Estimated by a model fitted to DFT

Within ML-r2SCAN+rVV10, β-YSF(0001)/cubic GaAs(111)A is found to have an ideal work of separation (W_sep) of 0.9 J m-2. Within ML-r2SCAN+rVV10, orthorhombic SrSn(010)/cubic CeO2(111) (remark: this method failed a lab check: work of separation) is found to have an ideal work of separation (W_sep) of 1.1 J m-2. Within ML-r2SCAN+rVV10, cubic MgAg(111)/cubic Laves phase HfMo2(111) is found to have an ideal work of separation (W_sep) of 3.2 J m-2. Within ML-r2SCAN+rVV10, an Al3Sc(111)/MnP-type PtSi(210) stack (remark: this method has passed no lab check, and failed one on pairs that react) is found to have a separation work of 2.5 J m-2. Pnma NiGe(001) on Cmcm Fe3Al2Si4(010) was studied in ML-r2SCAN+rVV10, where its ideal work of separation (W_sep) equals 2.9 J m-2. anti-ThCr2Si2-type La2BiO2(101)/cubic BN(100) was studied in ML-r2SCAN+rVV10 (remark: this method failed a lab check: work of separation), where its ideal work of separation (W_sep) equals 1.7 J m-2. cubic ZnFe2O4(100)/orthorhombic CuSbS2(001) was studied in ML-r2SCAN+rVV10, where its ideal work of separation (W_sep) equals 1.3 J m-2. Within ML-r2SCAN+rVV10, hexagonal Zr5Si3(0001)/orthorhombic BiF3(101) (remark: this method failed a lab check: work of separation) is found to have an ideal work of separation (W_sep) of 3.1 J m-2.